| crystal | method | remark | result |
|---|---|---|---|
| LaScO3/Ba0.5Pb0.5Sn0.25Ti0.75O3, strained to SrTiO3 (001) | an ML model of a dielectric-dependent hybrid+SOC | this method failed a lab check | barrier height for electrons going from LaScO3 to Ba0.5Pb0.5Sn0.25Ti0.75O3 -2.89 eV |
| K0.5Ag0.5Nb0.75Sb0.25O3/LaAlxSc1−xO3 (x = 0.25), strained to LaScO3 (001) | an ML model of a dielectric-dependent hybrid+SOC | this method failed a lab check | barrier height for electrons going from K0.5Ag0.5Nb0.75Sb0.25O3 to LaAl0.25Sc0.75O3 3.17 eV |
| β-AlInxGa1−xO3 (x = 0.25)/β-AlGaO3, strained to β-Al0.5In0.25Ga1.25O3 (−201) | an ML model of a dielectric-dependent hybrid+SOC | this method failed a lab check | barrier height for electrons going from β-AlIn0.25Ga0.75O3 to β-AlGaO3 0.16 eV |
| β-(AlxGa1−x)2O3 (x = 0.375)/β-Al1.5In0.25Ga0.25O3, strained to β-Al0.75In0.25GaO3 (−201) | an ML model of a dielectric-dependent hybrid+SOC | this method failed a lab check | barrier height for electrons going from β-Al0.75Ga1.25O3 to β-Al1.5In0.25Ga0.25O3 0.45 eV |
| BaxPb1−xHfO3 (x = 0.5)/LaGaxIn1−xO3 (x = 0.75), strained to SrTiO3 (001) | an ML model of a dielectric-dependent hybrid+SOC | this method failed a lab check | barrier height for electrons going from Ba0.5Pb0.5HfO3 to LaGa0.75In0.25O3 1.10 eV |
| KxAg1−xTaO3 (x = 0.5)/LaxY1−xScO3 (x = 0.5), strained to Ba0.5Ca0.5SnO3 (001) | an ML model of a dielectric-dependent hybrid+SOC | this method failed a lab check | barrier height for electrons going from K0.5Ag0.5TaO3 to La0.5Y0.5ScO3 2.48 eV |
| YxBi1−xScO3 (x = 0.5)/Sr0.5Ca0.5Zr0.5Ti0.5O3, strained to YAl0.5Sc0.5O3 (001) | an ML model of a dielectric-dependent hybrid+SOC | this method failed a lab check | barrier height for electrons going from Y0.5Bi0.5ScO3 to Sr0.5Ca0.5Zr0.5Ti0.5O3 -0.77 eV |
| NaTaO3/SrZrxGe1−xO3 (x = 0.5), strained to Ba0.5Pb0.5TiO3 (001) | an ML model of a dielectric-dependent hybrid+SOC | this method failed a lab check | barrier height for electrons going from NaTaO3 to SrZr0.5Ge0.5O3 2.22 eV |